Estimates from a network trained on simulations for materials that may not exist (not simulated directly).

When CoBa2(CN)8·8H2O (space group P-1) is calculated with ML-HSE06 hybrid DFT, the estimated band-gap energy is 4.40 eV.